Output of a DFT surrogate for materials that may not exist:

With ML-r²SCAN, we obtain for v(B)^{0} in NbTi3B3O13 (R3) (B-rich) a defect formation enthalpy ΔH_f of 9.04 eV.
Calculations on CeTl2In3S8 (C2) with ML-HSE06 yield an estimated bandgap of 2.27 eV.
With ML-r2SCAN+rVV10, we obtain for GaCu2BSe4 (I-4) a shear elastic modulus of 39.8 GPa.
Calculations on amorphous Al0.87Ti0.13O0.63N0.63 with ML-r²SCAN (remark: a learned potential made the glass) yield a static relative permittivity of 11.6.
Calculations on Nb3Te on top of SiGe(001) with ML-r2SCAN with HSE06 band edges (remark: this method failed a lab check) yield an n-type barrier height of 0.62 eV.
Calculations on a (110)-oriented surface of Zr2YN3 (I4/mmm) with ML-r²SCAN yield a surface energy per unit area of 1.33 J/m².
With ML-HSE06, we obtain for Na2Se2 (P63/mmc) an optical dielectric constant of 4.52.
Calculations on SrY4As4Te (I4/m) with ML-r²SCAN yield an estimated bandgap of 0.00 eV.
With ML-r2SCAN+rVV10, we obtain for the Ag(100)/ML GeS junction an energy per unit area to separate the interface into unrelaxed slabs of 0.82 J/m².
Calculations on R-3m Sr3V2O8(0001) on F-43m InP(110) with ML-r2SCAN+rVV10 with HSE06 band edges yield a hole barrier from Sr3V2O8 into InP of -2.37 eV.
Calculations on Br(S) in Ba3P2S8 (P21/c) with ML-r2SCAN+rVV10 with HSE06 band edges (remark: further charges may be stable) yield a (0/-) CTL above the VBM of 1.94 eV.
Calculations on V6O11F (Amm2) with ML-r²SCAN yield a ΔH_f of -2.67 eV per atom.
With ML-r²SCAN, we obtain for HgNi4Sr2Sb3 (P-4m2) a ΔH_f of -0.48 eV per atom.
Calculations on interstitial H in CuP10 (P-1) (in the growth that favours it most) with ML-r2SCAN+rVV10 with HSE06 band edges (remark: further charges may be stable) yield a defect formation energy E^f for a mid-gap Fermi level of 1.25 eV.
With ML-r²SCAN, we obtain for v(O)^{0} in BiTm3O7 (P-1) (O-rich) a defect formation enthalpy ΔH_f of 1.77 eV.
Calculations on amorphous Al2O3-Nb2O5 (molar ratio 54:46) with ML-r²SCAN (remark: a learned potential made the glass) yield a static relative permittivity of 14.2.
Calculations on Co66B21Al9Nb4 glass with ML-r²SCAN (remark: a learned potential made the glass; the modulus is about 15% above a fully relaxed glass's) yield a Young's modulus of 183 GPa.
With ML-r2SCAN with hybrid band edges, we obtain for a-Hf0.9Ta0.1O1.76N0.2 on a GaN substrate (remark: a learned potential made the glass; this method failed a lab check) a conduction band offset (Hf0.9Ta0.1O1.76N0.2 relative to GaN) of 1.50 eV.
Calculations on a (01-12)-oriented surface of CrBiO3 (R3c) with ML-r2SCAN+U yield a surface energy per unit area of 1.10 J/m².
With ML-r²SCAN, we obtain for Ag2ZnAlScAs2Se5 (P-3m1) a m_h* of 0.52 m_e.
With ML-r2SCAN+rVV10, we obtain for amorphous As76S19Sn5 (remark: a learned potential made the glass) a formation energy per atom of 0.05 eV per atom.
With ML-r2SCAN+rVV10, we obtain for Mo2B(101) (CuAl2 structure) covered by CuZn(110) (remark: this method failed a lab check) a work of separation of 3.64 J/m².
With ML-r²SCAN, we obtain for B3Ni8Au (P3m1) a ΔH_f of -0.14 eV per atom.
Calculations on Cd4SSe3 (R3m) with ML-r2SCAN+rVV10 yield a m_e* of 0.115 m_e.